Estimated by a model fitted to DFT

ML-estimated r²SCAN+rVV10 run on Ca(001)/NiSi(011) (MnP structure) (remark: this method has passed no lab check, and failed one on pairs that react) finished: ideal work of separation = 2.36 J/m2
ML-estimated r²SCAN+rVV10 run on cubic CuI(110)/orthorhombic CsO(011) stack finished: ideal work of separation = 0.26 J/m2
ML-estimated r²SCAN+rVV10 run on cubic HfC(100)/monoclinic Cu2GeS3(010) stack (remark: this method failed a lab check: work of separation) finished: ideal work of separation = 1.06 J/m2
ML-estimated r²SCAN+rVV10 run on cubic Mo3Ge(100)/β-PbF2(111) stack (remark: this method failed a lab check: work of separation) finished: ideal work of separation = 1.31 J/m2
ML-estimated r²SCAN+rVV10 run on monoclinic Ni3Sn4(20-1)/TaN(10-11) [P-6m2] stack finished: ideal work of separation = 3.5 J/m2
ML-estimated r²SCAN+rVV10 run on Au(001)/Pt-ended PtCoO2(0001) (delafossite structure) (remark: this method has passed no lab check, and failed one on pairs that react) finished: ideal work of separation = 3.96 J/m2
ML-estimated r²SCAN+rVV10 run on tetragonal PdS(110)/monoclinic ZrS3(001) stack finished: ideal work of separation = 0.2 J/m2
ML-estimated r²SCAN+rVV10 run on Ag(111)/Ta-ended Ta2N(0001) (ε-Fe2N structure) (remark: this method has passed no lab check, and failed one on pairs that react) finished: ideal work of separation = 3.22 J/m2
ML-estimated r²SCAN+rVV10 run on Fm-3m HoS(100) on I41/amd YSi2(001) finished: ideal work of separation = 1.5 J/m2
ML-estimated r²SCAN+rVV10 run on pyrochlore Bi2Ir2O7(100)/hexagonal Nb3Se4(10-10) stack finished: ideal work of separation = 2.24 J/m2
ML-estimated r²SCAN+rVV10 run on Fm-3m ZrN(100) on Fm-3m BaTe(100) (remark: this method failed a lab check: work of separation) finished: ideal work of separation = 0.7 J/m2
ML-estimated r²SCAN+rVV10 run on defect chalcopyrite ZnAl2Se4(100)/tetragonal BaSrTi2O6(110) [perovskite (100)] stack finished: ideal work of separation = 0.4 J/m2
ML-estimated r²SCAN+rVV10 run on P-4m2 HgCdTe2(112) [zincblende (110)] on F-43m ScPtSb(110) finished: ideal work of separation = 1.45 J/m2
ML-estimated r²SCAN+rVV10 run on L12 NbIr3(110)/tetragonal WO3(001) stack (remark: this method failed a lab check: work of separation) finished: ideal work of separation = 1.53 J/m2
ML-estimated r²SCAN+rVV10 run on Mo(110)/PtSi(210) (MnP structure) (remark: this method has passed no lab check, and failed one on pairs that react) finished: ideal work of separation = 3.61 J/m2
ML-estimated r²SCAN+rVV10 run on tetragonal Hf3Ge2(111)/cubic MgAu(110) stack finished: ideal work of separation = 2.35 J/m2
ML-estimated r²SCAN+rVV10 run on fcc Al(100)/fcc Au(100) stack finished: ideal work of separation = 3.13 J/m2
ML-estimated r²SCAN+rVV10 run on P-62m TaN(10-11) on P-43m Cu3VS4(110) (remark: this method failed a lab check: work of separation) finished: ideal work of separation = 1.49 J/m2
ML-estimated r²SCAN+rVV10 run on orthorhombic PtGe2(110)/cubic VH2(110) stack finished: ideal work of separation = 1.9 J/m2
ML-estimated r²SCAN+rVV10 run on TiSi2(010) [Cmcm]/cubic BaO(100) stack (remark: this method failed a lab check: work of separation) finished: ideal work of separation = 1.08 J/m2
ML-estimated r²SCAN+rVV10 run on cubic PrN(100)/tetragonal BiOF(001) stack finished: ideal work of separation = 1.13 J/m2
ML-estimated r²SCAN+rVV10 run on Pbcn Mo2C(010) on Pm-3m CsPbBr3(110) (remark: this method failed a lab check: work of separation) finished: ideal work of separation = 1.22 J/m2
ML-estimated r²SCAN+rVV10 run on orthorhombic Nb2B3(010)/tetragonal ZrH2(101) stack finished: ideal work of separation = 3.35 J/m2
ML-estimated r²SCAN+rVV10 run on Pm-3m TbZn(110) on C2/c LiTa3O8(110) (remark: this method failed a lab check: work of separation) finished: ideal work of separation = 2.01 J/m2
ML-estimated r²SCAN+rVV10 run on 1T-PdTe2(0001)/bcc Cr(110) stack finished: ideal work of separation = 2.31 J/m2
ML-estimated r²SCAN+rVV10 run on pyroxene-type BiGaO3(100)/monoclinic ScNbO4(010) stack finished: ideal work of separation = 1.42 J/m2
ML-estimated r²SCAN+rVV10 run on C15 YNi2(110)/CsCl-type TmTl(110) stack finished: ideal work of separation = 2.85 J/m2
ML-estimated r²SCAN+rVV10 run on Pnma Pt2Ge3(100) on Im-3m V(110) finished: ideal work of separation = 3.96 J/m2
ML-estimated r²SCAN+rVV10 run on P63/mmc Ti2AlN(0001) on P63mc AlN(10-10) (remark: this method failed a lab check: work of separation) finished: ideal work of separation = 3.62 J/m2
ML-estimated r²SCAN+rVV10 run on tetragonal ZnSnP2(100)/rhombohedral TlBiS2(01-12) stack finished: ideal work of separation = 0.84 J/m2
ML-estimated r²SCAN+rVV10 run on Rh(001)/Si-ended RuSi(111) (caesium chloride structure) (remark: this method has passed no lab check, and failed one on pairs that react) finished: ideal work of separation = 4.88 J/m2
ML-estimated r²SCAN+rVV10 run on orthorhombic ScSi(111)/hexagonal Mg(10-10) stack finished: ideal work of separation = 1.58 J/m2